formula, symmetry, system, functional, remark, result
hexagonal Zn(0001) deposited on monoclinic Ga2S3(010), -, -, ML-r²SCAN+rVV10 with HSE06 band edges, this method failed a lab check, electron barrier 1.35 eV
LaIrCu, Pnma, -, ML-r²SCAN, -, estimated band gap 0.00 eV
P63mc MoN(11-20) on I4/mmm Ba2SnO4(001), -, -, ML-r²SCAN+rVV10 with HSE06 band edges, this method failed a lab check, electron barrier 0.53 eV
Ge solute in Pd at 500 K, -, -, ML-r²SCAN, -, free energy of segregation to grain boundaries -0.61 eV
NaHfOBr3, "Cmmm, No. 65", temperature: 300 K, ML-r²SCAN, -, isotopically pure lattice thermal conductivity 1.72 W/(m K)
BaW2SiAs, Cmcm, (010) surface, ML-r²SCAN, -, adsorption energy of F by r2SCAN -2.23 eV
HfTaBe2BF, P-42m, (100) surface, ML-r²SCAN, -, work function 4.10 eV
ScBi3O6, "P6_3/mcm, No. 193", -, ML-r²SCANh, -, static dielectric constant 39.3
interface between Cr3Ga and Si(100), -, -, ML-r²SCAN with HSE06 band edges, this method failed a lab check, electron barrier 0.51 eV
PdRh3Ga2 (103), "P4/mmm, No. 123", -, an ML model of the study of adsorption in HSE06+D4 (starting from r²SCAN's structures), -, adsorption energy of H by HSE06+D4 -0.90 eV
zinc blende-structured SiC(110) covered by Cr(110), -, -, ML-r²SCAN+rVV10 with HSE06 band edges, -, electron barrier 0.51 eV
Ta4BeGa, "P4/mcc, No. 124", -, ML-r²SCAN, -, plasma frequency 3.71 eV
interface between Er5Si3 and diamond(110), -, -, ML-r²SCAN, -, interface energy 3.67 J/m²
amorphous H42Si33C25 (mass density 2.255 g cm⁻³), -, -, ML-r²SCAN+rVV10, a learned potential made the glass, formation energy 0.04 eV/atom
MgCO3(10−14) covered by Co(0001), -, -, ML-r²SCAN+rVV10 with HSE06 band edges, -, electron barrier 2.74 eV
Sr3Ir2Zn3 (010), "Cmcm, No. 63", -, ML-r²SCAN, -, work function 2.33 eV
benitoite-type BaTiSi3O9(11-20) on an antifluorite Li2O(111) substrate, -, -, ML-r²SCAN+rVV10 with HSE06 band edges, -, valence offset (film less substrate) -2.13 eV
Co5Pd2 (111), "C2/m, No. 12", -, ML-r²SCAN, -, work function 4.55 eV
C20H11ClV2O2, "P-1, No. 2", -, ML-r²SCAN+rVV10, -, mean electron effective mass 11.5 m_e
amorphous Al52Mg32Si10Sc6 oxide, -, -, ML-r²SCAN, a learned potential made the glass, estimated gap with tail states 4.01 eV
crystalline Ti3AlN4 on amorphous ZrO2 with 4.5 O/nm² between them, -, -, ML-r²SCAN, a learned potential made the glass; this method failed a lab check, effective work function 4.56 eV
Mn4Ga6O18F, "I23, No. 197", -, ML-HSE, -, estimated band gap 0.00 eV
Ag2Tl2GeTe4, Fmm2, -, ML-r²SCAN+rVV10, -, shear modulus 11.4 GPa
Nb4ZnGe, P4/mcc, -, ML-r²SCAN, -, plasma frequency 3.23 eV
"interface of SrSnO3 with BaZrO3, (001) orientation, at the in-plane lattice constant of SrHfO3", -, -, an ML model of a dielectric-dependent hybrid with spin–orbit coupling, this method failed a lab check, hole barrier from the first layer into the second -0.23 eV
monolayer SnSe2 on ZrC(100), -, -, ML-r²SCAN+rVV10 with HSE06 band edges, this method failed a lab check, electron barrier 0.02 eV
single-layer GaTe on an Ag(111) electrode, -, -, ML-r²SCAN+rVV10, -, unrelaxed work of separation 0.62 J/m²
TaRuSi, "Ima2, No. 46", -, ML-r²SCAN, -, estimated band gap 0.00 eV
RaHfN2, "P4/nmm, No. 129", -, "ML-r²SCAN, averaged at 300 K, over all directions", -, mean hole mass 0.80 mₑ
HgAlIO6, "P-31c, No. 163", temperature: 300, ML-r²SCAN, -, mean lattice thermal conductivity with one isotope of each element at 300 K by the Boltzmann equation in r2SCAN 5.4 W/(m K)
"trigonal CaCd2As2(0001) on a tetragonal SnO2(100) substrate, fit 2", -, -, ML-r²SCAN+rVV10 with HSE06 band edges, -, valence offset (film less substrate) 3.48 eV
amorphous 63SiO2-27ZnO-10WO3 (mol%), -, -, ML-r²SCAN, a learned potential made the glass, static dielectric constant 5.79